Output of a DFT surrogate for real and hypothetical materials (not first-principles results):

Al3BO6 (P-1) by ML-DFT-r2SCAN → average lattice thermal conductivity κL at room temperature without isotope scattering (Boltzmann transport equation, r2SCAN) 24 W/mK
Cu(C5H3O2N2)(N3) (C2/c, no. 15) by ML-r2SCAN+rVV10 → predicted energy band gap 1.6 eV
YScN2 (P31m), (0001) surface by ML-r2SCAN+rVV10 → IP 3.4 eV
Hg2Zn2Te3S (C2) by ML-r2SCAN+rVV10 → average lattice thermal conductivity κL at room temperature without isotope scattering (Boltzmann transport equation, r2SCAN) 0.8 W/mK
cubic strontium telluride (100)/hexagonal aluminum nitride (11-20) heterojunction by ML-r2SCAN+rVV10 with HSE06 band edges → valence band discontinuity ΔEv (positive if higher in SrTe) 1.9 eV
MgZnSiO4 (R-3), (11-1) surface, from the bulk band edges by ML-DFT-HSE06 → IP 8.1 eV
Sc2LuDy4AlO12 (I41/acd) by ML-DFT-HSE06 (remark: 4f levels left out) → predicted energy band gap 5.4 eV
TlSbO2 (C2/c, no. 15), Tl(i) center by ML-DFT-HSE06 (remark: further charges may be stable) → (+/0) level relative to the valence band maximum 1.9 eV
CuMnO4 (112) surface (Cmcm, no. 63) by an ML model of the study of adsorption in HSE06+D4 (starting from r2SCAN's structures) → H2O adsorption energy (HSE06+D4) -0.7 eV
Ti4SiBi2 (001) surface (I4/mcm, no. 140) by ML-DFT (LDA) → surface energy σ 1.3 J m-2
amorphous Lu0.7Ba0.3O1.35 on GaN by ML-r2SCAN with hybrid band edges (remark: a learned potential made the glass; this method failed a lab check) → conduction band discontinuity (Lu0.7Ba0.3O1.35 minus GaN) 1.4 eV
cubic potassium sulfide (110)/cubic magnesium aluminate (111) heterojunction by ML-r2SCAN+rVV10 with HSE06 band edges → valence band discontinuity ΔEv (positive if higher in K2S) 1.8 eV